Estimates for ideal, clean interfaces

With ML-r2SCAN+rVV10, we obtain for the trigonal La2O2S(01-11)/orthorhombic InS(010) interface a work of separation of 0.77 J/m². Calculations on the cubic YPd3(110)/cubic SrZrO3(110) interface with ML-r2SCAN+rVV10 (remark: this method failed a lab check: work of separation) yield a work of separation of 2.04 J/m². Calculations on the orthorhombic P2O5(100)/tetragonal SnO2(100) interface with ML-r2SCAN+rVV10 yield a work of separation of 0.24 J/m². With ML-r2SCAN+rVV10, we obtain for P6/mmm LaZn5(11-21) on I4/mmm La2O2Te(101) (remark: this method failed a lab check: work of separation) a work of separation of 1.08 J/m².